Rough figures, taken from calculations and perturbed at random.

Note that the approximate HSE06 binding energy E_b (Fermi level at the host's own trapped hole's level, isolated defects minus complex) for Ge on In's site next to Mg on In's site in bixbyite In2O3 (Ia-3) (remark: the host may rearrange around Mg_In(+1)) is -0.12 eV.
Entry for a complex of Cd at the Ga position and Li at the Ga position (Cd_Ga–Li_Ga) in gallium(III) nitride: approximate HSE06 binding energy E_b (Cd_Ga[−] + Li_Ga[−] ⇌ (Cd_Ga-Li_Ga)[2−], isolated defects minus complex) = -0.21 eV.
For an oxygen divacancy (V_O–V_O) in ferroelectric orthorhombic hafnia, we find the approximate PBE0 binding energy E_b (V_O[0] + V_O[+] ⇌ (V_O-V_O)[+], isolated defects minus complex) to be about 0.00 eV.
Checked the approximate r2SCAN binding energy E_b (C_O[+] + Y_Zr[−] ⇌ (C_O-Y_Zr)[0], isolated defects minus complex) for a complex of C at the O position and Y at the Zr position (C_O–Y_Zr) in monoclinic zirconium dioxide and got 0.5 eV.
Approximate HSE06 | a complex of As at the Si position and P at the C position (As_Si–P_C) in 4H-silicon carbide (remark: As_Si–P_C(+2) can rearrange into a lower defect) | binding energy E_b (Fermi energy at mid-gap, isolated defects minus complex) | about -0.54 eV
For the binding energy E_b (Cl_O[−] + Zn_Cu[0] ⇌ (Cl_O-Zn_Cu)[−], isolated defects minus complex) for a complex of Cl at the O position and Zn at the Cu position (Cl_O–Zn_Cu) in copper(I) oxide (No. 224) (remark: the host may rearrange around Cl_O–Zn_Cu(-1); the host may rearrange around Cl_O(-1)), the approximate HSE06 value is about 0.74 eV.
For a complex of Y at the Sn position and Y at the Sn position (Y_Sn–Y_Sn) in alpha-stannous oxide, the approximate HSE06 binding energy E_b (Y_Sn[+] + Y_Sn[+] + 2 e⁻ ⇌ (Y_Sn-Y_Sn)[0], isolated defects minus complex) is 1.23 eV.
Going by approximate HSE06, the binding energy E_b (Al_B[0] + C_B[0] ⇌ (Al_B-C_B)[0], isolated defects minus complex) for Al on B's site next to C on B's site in h-BN (P63/mmc) should be 0.40 eV.
Approximate HSE06 predicts the binding energy E_b (Fermi energy at mid-gap, isolated defects minus complex) for a complex of Mg at the Si position and Na in an interstitial position (Mg_Si–Na_i) in alpha-quartz silicon dioxide (No. 154) to be 2.6 eV.
Going by approximate r2SCAN, the binding energy E_b (Sc_Ga[0] + V_N[3+] ⇌ (Sc_Ga-V_N)[3+], isolated defects minus complex) for a complex of Sc at the Ga position and a vacancy on the N sublattice (Sc_Ga–V_N) in gallium(III) nitride should be about -0.2 eV.
In this work, the binding energy E_b (Sc_Hf[−] + V_O[+] ⇌ (Sc_Hf-V_O)[0], isolated defects minus complex) for a complex of Sc at the Hf position and a vacancy on the O sublattice (Sc_Hf–V_O) in HZO (No. 7, ordered arrangement of the alloy atoms) at the approximate PBE0 level is about 0.52 eV.
Here the binding energy E_b (Sc_Hf[−] + Ta_Hf[−] ⇌ (Sc_Hf-Ta_Hf)[2−], isolated defects minus complex) for Sc on Hf's site next to Ta on Hf's site in monoclinic HfO2 (P21/c) is given by approximate PBE0 as about -0.21 eV.
Result for B on Si's site next to P on Si's site in alpha-quartz SiO2 (P3221), approximate HSE06 level, binding energy E_b (B_Si[0] + P_Si[+] ⇌ (B_Si-P_Si)[+], isolated defects minus complex): 0.09 eV.
If you need the binding energy E_b (As_N[0] + Be_Ga[−] ⇌ (As_N-Be_Ga)[−], isolated defects minus complex) for a complex of As at the N position and Be at the Ga position (As_N–Be_Ga) in gallium(III) nitride (remark: As_N–Be_Ga can rearrange into a lower defect), approximate HSE06 gives 0.67 eV.
For a complex of Ta at the Sn position and Zn at the Sn position (Ta_Sn–Zn_Sn) in rutile stannic oxide (No. 136), the binding energy E_b (Ta_Sn[+] + Zn_Sn[0] ⇌ (Ta_Sn-Zn_Sn)[+], isolated defects minus complex) expected from approximate r2SCAN is 0.29 eV.
Result for a complex of Be at the Si position and Ge at the Si position (Be_Si–Ge_Si) in 4H-silicon carbide, approximate r2SCAN level, binding energy E_b (Be_Si[0] + Ge_Si[0] ⇌ (Be_Si-Ge_Si)[0], isolated defects minus complex): -0.1 eV.
For Hf on In's site next to a vacancy of In in InGaZnO4 (P2/m, an ordered alloy) (remark: Hf_In–v_In can rearrange into a lower defect), approximate PBE0 gives the binding energy E_b (Hf_In[+] + V_In[2−] ⇌ (Hf_In-V_In)[−], isolated defects minus complex) as 1.2 eV.
Within the approximate HSE06 approximation, the binding energy E_b (Mg_Ga[−] + Zn_Ga[−] + h⁺ ⇌ (Mg_Ga-Zn_Ga)[−], isolated defects minus complex) for a complex of Mg at the Ga position and Zn at the Ga position (Mg_Ga–Zn_Ga) in gallium(III) phosphide takes the value about 0.05 eV.
